# ML estimates (not first-principles results)

We ran ML-r²SCAN+U on Pb$_3$FeF$_9$·H$_2$Cl (space group #2) and found that its formation energy per atom is -2.26 eV/atom.
When a dilute Ru dopant in manganese (space group #217) is calculated with ML-r2SCAN, the dissolution energy from the elemental solute is -0.70 eV.
We ran ML-r²SCAN+rVV10 with HSE06 band edges on the Ir(100)/single-layer GeSe junction (remark: this method failed a lab check) and found that its Schottky barrier to the conduction band is 0.72 eV.
We ran ML-DD-RSH-CAM on a Bi$_\text{In}$ center in Bi$_{25}$InO$_{39}$ (space group #1) (remark: further charges may be stable) and found that its (1+/0) CTL above the VBM is 1.71 eV.
When CeZr$_3$O$_8$(101) (space group #2) is calculated with ML-r2SCAN, the ionisation energy is 6.76 eV.
When Ca2Au3Ga (space group P63/mmc) is calculated with ML-r2SCAN, the formation energy per atom is -0.74 eV/atom.
We ran ML-r2SCAN on HfNiGe(120) (space group #62) and found that its workfunction is 4.21 eV.
When AuRuAgH$_2$(10$\bar{1}$1) (space group #194) is calculated with ML-r2SCAN, the surface energy σ is 0.93 J/m^2.